# ML estimates for real and hypothetical materials

compound	space group	theory	remark	result
TlBiIn<sub>2</sub>Br<sub>6</sub>	P2<sub>1</sub>3, #198	ML-HSE06 hybrid DFT	-	predicted energy band gap 3.09 eV
ErCrSi	Pnma, #62	ML-r2SCAN meta-GGA	4f levels left out	predicted energy band gap 0.00 eV
Be<sub>2</sub>Ru<sub>3</sub>O<sub>8</sub>	C2/m, #12	ML-PBEsol+U	-	high-frequency relative permittivity 10.4
Gd<sub>3</sub>AsO<sub>7</sub>	Pnma, #62	ML-r2SCAN+U	-	m<sub>h</sub>* 2.81 m_0